A fitted model's guesses for known or invented materials (not calculations).

Task: estimate the ML-r²SCAN+D3 result for glassy Ge–Si–Sb–Te–Se (36 at.% Ge, 5 at.% Si, 9 at.% Sb, 14 at.% Te and 36 at.% Se) (remark: a learned potential made the glass).
Answer: estimated gap without tail states 1.29 eV

Task: estimate the ML-HSE result for amorphous Si68Mg26Y6 oxide (remark: a learned potential made the glass).
Answer: estimated gap with tail states 5.64 eV

Task: estimate the ML-r²SCAN+D3 result for glassy Ga–Ge–Sb–S (26 at.% Ga, 12 at.% Ge, 5 at.% Sb and 57 at.% S) (remark: a learned potential made the glass).
Answer: estimated gap without tail states 2.09 eV

Task: estimate the ML-r²SCAN result for glassy Si-Sc-O-N (cation ratio Si:Sc = 94:6, N/(N+O) = 0.12) (remark: a learned potential made the glass).
Answer: estimated gap with tail states 3.79 eV

Q: What does ML-r²SCAN+D3 give for glassy Si–Sb–Se–S (14 at.% Si, 17 at.% Sb, 4 at.% Se and 65 at.% S) (remark: a learned potential made the glass)?
A: The estimated gap without tail states is 2.04 eV.

Q: What does ML-HSE give for amorphous Sb13Ge9Se41S37 (remark: a learned potential made the glass)?
A: The estimated gap without tail states is 2.16 eV.

Task: estimate the ML-HSE result for glassy Si–Sb–Se (15 at.% Si, 24 at.% Sb and 61 at.% Se) (remark: a learned potential made the glass).
Answer: estimated gap without tail states 2.31 eV

Q: What does ML-HSE give for glassy Ga–As–Sb–Se (8 at.% Ga, 12 at.% As, 33 at.% Sb and 47 at.% Se) (remark: a learned potential made the glass)?
A: The estimated gap without tail states is 1.72 eV.

Q: What does ML-HSE give for amorphous As17Si15Sb45Te23 (remark: a learned potential made the glass)?
A: The estimated gap without tail states is 1.29 eV.

Task: estimate the ML-r²SCAN result for amorphous La53Si42Ta5 oxide (remark: a learned potential made the glass).
Answer: estimated gap with tail states 4.43 eV

Task: estimate the ML-r²SCAN+D3 result for glassy Si–Te–Se–S (39 at.% Si, 26 at.% Te, 24 at.% Se and 11 at.% S) (remark: a learned potential made the glass).
Answer: estimated gap without tail states 1.85 eV

Q: What does ML-r²SCAN give for glassy La$_{0.49}$Si$_{0.44}$Ti$_{0.07}$O$_{x}$ (remark: a learned potential made the glass)?
A: The estimated gap with tail states is 3.90 eV.